Estimates for ideal, clean interfaces

| Compound | Theory | Remark | Work of separation [J/m²] |
|---|---|---|---|
| Nb(110) (Im3̄m) deposited on ThNi₂(101̄1) (P6/mmm) | surrogate r²SCAN+rVV10 | - | 3.33 |
| Fm-3m Pb(110) on R-3m As(0001) | surrogate r²SCAN+rVV10 | - | 0.53 |
| W₂B(001) (I4/mcm) deposited on CoPt(001) (P4/mmm) | surrogate r²SCAN+rVV10 | - | 6.43 |
| I4/mmm TiGa3(001) on I41/a CaWO4(101) | surrogate r²SCAN+rVV10 | this method failed a lab check: work of separation | 0.78 |